Estimated by a model fitted to DFT

formula; theory; remark; interfacial work of separation [J/m2]
cubic scandium antimonide (100)/orthorhombic Ti3B4(001) interface; ML-estimated r²SCAN+rVV10; -; 1.85
tetragonal Ir3Si(001)/orthorhombic cadmium diphosphide (100) interface; ML-estimated r²SCAN+rVV10; this method failed a lab check: work of separation; 2.65
hexagonal niobium gallium carbide (10-10)/cubic zinc selenide (110) interface; ML-estimated r²SCAN+rVV10; this method failed a lab check: work of separation; 0.92
monoclinic molybdenum ditelluride (001)/hexagonal erbium(0001) interface; ML-estimated r²SCAN+rVV10; -; 2.22
cubic YNiBi(110)/cubic potassium bromide (100) interface; ML-estimated r²SCAN+rVV10; -; 0.42
orthorhombic Ir2Si(100)/hexagonal praseodymium(0001) interface; ML-estimated r²SCAN+rVV10; -; 4.22
hexagonal Zr5Ge3(10-10)/tungsten(110) [Im-3m] interface; ML-estimated r²SCAN+rVV10; -; 4.89
tetragonal copper dialuminide (110)/silica(110) [I-42d] interface; ML-estimated r²SCAN+rVV10; this method failed a lab check: work of separation; 1.76
tetragonal NbGa3(112)/cubic YRh2(100) interface; ML-estimated r²SCAN+rVV10; -; 3.54
P63/mmc Ti2AlN(0001) on Immm K2PtS2(011); ML-estimated r²SCAN+rVV10; this method failed a lab check: work of separation; 1.77
P63/mmc NiSb(10-11) on Fm-3m Ag(111); ML-estimated r²SCAN+rVV10; -; 1.91
Fm-3m SrSe(100) on Cmcm CaPtO3(011); ML-estimated r²SCAN+rVV10; -; 1.15
CuZn(110) in contact with silicon nitride (0001) (β-silicon nitride structure); ML-estimated r²SCAN+rVV10; this method failed its lab check; 1.37
cubic ScPt3(110)/orthorhombic potassium sulfate (100) interface; ML-estimated r²SCAN+rVV10; this method failed a lab check: work of separation; 0.73
Fm-3m TiN(100) on Cmme Pb2OClF(010); ML-estimated r²SCAN+rVV10; this method failed a lab check: work of separation; 0.52
cadmium(0001) in contact with lithium phosphate (110) (lithiophosphate type); ML-estimated r²SCAN+rVV10; this method failed a lab check: a work of adhesion's change between two substrates; 0.36
cubic magnesium selenide (100)/orthorhombic Na3AgO2(001) interface; ML-estimated r²SCAN+rVV10; -; 0.47
hexagonal aluminum diboride (0001)/cubic palladium diantimonide (111) interface; ML-estimated r²SCAN+rVV10; -; 2.81
tetragonal zirconia(001)/rhombohedral indium fluoride (10-14) interface; ML-estimated r²SCAN+rVV10; -; 1.87
cubic LaRh2(110)/tetragonal PdHg(101) interface; ML-estimated r²SCAN+rVV10; -; 2.47
cubic HoTl(100)/hexagonal iron monostannide (0001) interface; ML-estimated r²SCAN+rVV10; -; 3.07
cubic MgAg(100)/orthorhombic calcium bromide (110) interface; ML-estimated r²SCAN+rVV10; this method failed a lab check: work of separation; 0.28
orthorhombic YGe3(010)/tetragonal TaMoN(001) interface; ML-estimated r²SCAN+rVV10; -; 1.82
orthorhombic copper germanide (001)/cubic yttrium antimonide (100) interface; ML-estimated r²SCAN+rVV10; -; 1.43